Calculated results with some random noise added

At the approximate HSE06 level, a single N vacancy and Ga on the Al sublattice side by side in wurtzite AlN shows a fixed-charge binding energy for Ga_Al(0) + v_N(+1) → Ga_Al–v_N(+1) of -0.01 eV. At the approximate HSE06 level, F substituting for O paired with a H interstitial in rutile SnO2 shows a E_B (neutral) of -0.17 eV. At the approximate r2SCAN level, Au in interstitial configuration carrying total charge -1 in Y3Al5O12 (Ia-3d) (garnet) (remark: r2SCAN's barrier changed by +0.37 eV from the smaller supercell to the larger, so it may not be converged in the cell's size; In r2SCAN a form with the displaced host atom further from the guest, or the host further rearranged, lies up to 0.9 eV below the lowest compact form) shows a migration barrier (in all three dimensions) of 0.81 eV. According to approximate HSE06, interstitial N in m-HfO2 (remark: N_i can rearrange into a lower defect) has a transition level above valence band (+2/+1) of 1.82 eV. At the approximate HSE06 level, the Al_Sc-H_i pair in cubic Sc2O3 (Ia-3) shows a neutral-state association energy of -0.44 eV. According to approximate HSE06, Te on As's site next to a vacancy of Ga in zinc-blende GaAs (remark: v_Ga can rearrange into a lower defect) has a binding energy (positive if they attract) (Te_As(+1) + v_Ga(-2) → Te_As–v_Ga(-1)) of 1.46 eV. At the approximate HSE06 level, the Al_Ga-Al_Zn complex in InGaZnO4 (P2/m) (an ordered alloy) shows a charge-neutral pair binding energy of 0.28 eV. According to approximate HSE06, a nearest-neighbor pair of substitutional Si on the N sublattice and B at a Si site in β-Si3N4 (remark: B_Si–Si_N(0) can rearrange into a lower defect; B_Si–Si_N can rearrange into a lower defect) has a stabilization energy of the pair in B_Si(-1) + Si_N(+1) → B_Si–Si_N(0) of 1.83 eV. According to approximate HSE06, the nearest-neighbour pair of the Ge monovacancy and one F atom in place of a host O atom in rutile GeO2 (remark: the host may rearrange around F_O–v_Ge(0); F_O–v_Ge can rearrange into a lower defect; v_Ge(0) can rearrange into a lower defect; the host may rearrange around v_Ge(0); v_Ge can rearrange into a lower defect) has a binding energy with pair and constituents neutral of 3.57 eV. According to approximate HSE06, the Be interstitial, q = +2 in YF3 (orthorhombic) has a rate-limiting migration barrier (along [0 1 0]) of 0.31 eV. According to approximate HSE06, Mg on Si's site next to interstitial F in α-quartz SiO2 (P3221) (remark: Mg_Si–F_i(+1) can rearrange into a lower defect; the host may rearrange around Mg_Si–F_i(+1); Mg_Si–F_i can rearrange into a lower defect; the host may rearrange around Mg_Si(+1); a lower state of Mg_Si(+1) may be missing; F_i can rearrange into a lower defect) has a defect-pair binding energy for Mg_Si(+1) + F_i(0) → Mg_Si–F_i(+1) of 1.75 eV. At the approximate HSE06 level, a single N atom replacing O next to the C-on-O substitution in α-Al2O3 shows a binding energy, neutral complex from neutral partners of 2.38 eV. According to approximate DFT-HSE06, vanadium migration by the interstitial mechanism in ZnO (P63mc) (wurtzite, charge +3, unpaired electrons: 2) (remark: In r2SCAN a form with the displaced host atom further from the guest, or the host further rearranged, lies up to 0.3 eV below the lowest compact form) has a 3D migration barrier of 1.42 eV. At the approximate HSE06 level, the first-neighbour pair formed by the C-on-N substitution and O at a site normally held by N in cubic BN (remark: at or just beyond a band edge in HSE06) shows a position of the 0/-2 level above the VBM of 6.41 eV. At the approximate HSE06 level, the nearest-neighbour configuration of a single H interstitial and interstitial H in HfSiO4 (I41/amd) shows a binding energy (positive if they attract) (H_i(+1) + H_i(+1) → H_i–H_i(+2)) of 0.15 eV. At the approximate HSE06 level, the N-on-O substitution and one F atom in place of a host O atom on neighbouring sites in C-type Y2O3 shows an energy of the +1/0 transition above the valence band top of 2.24 eV. At the approximate HSE06 level, La on Hf's site next to Y on Hf's site in HfZrO4 (Pc) (an ordered alloy) (remark: the host may rearrange around La_Hf–Y_Hf(+2); the host may rearrange around La_Hf(+2); the host may rearrange around Y_Hf(+1)) shows a binding energy evaluated at the host's own trapped hole's level of 0.56 eV. At the approximate HSE06 level, the 1NN complex of one Fe atom in place of a host Ga atom with Be at an interstitial site in wurtzite GaN (P63mc) shows a ε(+2/+1) above the valence band maximum of 1.37 eV. At the approximate HSE06 level, substitutional Ga on the Si site and O at an interstitial site on neighbouring sites in 4H-SiC shows a +1/0 level below the conduction band minimum of 2.43 eV. According to approximate HSE06, N on the O site beside a F_O substitution in rhombohedral LaAlO3 (R-3c) has a binding energy (positive if they attract) (between neutral defects) of 3.63 eV. At the approximate HSE06 level, a complex of carbon at an oxygen site and silicon substituting for zirconium in monoclinic ZrO2 shows a binding energy with pair and constituents neutral of 1.67 eV. At the approximate r2SCAN level, interstitially diffusing He in rock-salt TaC shows a migration barrier (in all three dimensions) of 0.43 eV. According to approximate r2SCAN, migration of interstitial Ar in AlAs (F-43m) (zinc-blende, charge 0) has a migration barrier (in all three dimensions) of 1.19 eV. At the approximate HSE06 level, Ga on the Ge sublattice and a single Al atom replacing Ge side by side in diamond-cubic Ge (Fd-3m) (remark: Al_Ge–Ga_Ge(-1) may not be converged) shows an energy lowering upon pairing, Al_Ge(-1) + Ga_Ge(-1) + h⁺ → Al_Ge–Ga_Ge(-1) of -0.13 eV. At the approximate HSE06 level, one Sb atom in place of a host Si atom as a nearest neighbour of a single Si vacancy in SiGe, ordered as zinc blende (the real alloy is random) (remark: Sb_Si–v_Si(0) can rearrange into a lower defect; Sb_Si–v_Si can rearrange into a lower defect) shows a binding energy for Sb_Si(+1) + v_Si(-1) → Sb_Si–v_Si(0) of 0.33 eV. According to approximate HSE06, substitutional Zn on the Si site as a nearest neighbour of one Ni atom in an interstitial position in c-Si has a binding energy of the pair in charge state 0 of 0.98 eV. At the approximate r2SCAN level, vacancy-mediated S_P (V_P partner), q = -2 in GaP (F-43m) (zinc-blende) shows a hopping barrier for long-range diffusion (in all three dimensions) of 3.04 eV. At the approximate HSE06 level, a Si atom occupying a C site paired with a Sn atom occupying a C site in C (Fd-3m) (remark: Si_C–Sn_C(-2) may not be converged) shows a thermodynamic 0/-2 level above the valence band of 4.77 eV. At the approximate HSE06 level, niobium in place of one tungsten atom paired with an extra, interstitial hydrogen atom in tungstenite (WS2) (P63/mmc) shows a neutral binding energy of 1.81 eV. At the approximate HSE06 level, the first-neighbour pair formed by a single Zn atom replacing In and Ti on the In sublattice in bixbyite In2O3 shows a binding energy when E_F lies at the conduction band's bottom of 0.46 eV. At the approximate HSE06 level, Be on the Ga site next to a Cl atom occupying an O site in beta-Ga2O3 (C2/m) shows a binding energy (positive if they attract) (Be_Ga(0) + Cl_O(+1) → Be_Ga–Cl_O(+1)) of 0.39 eV.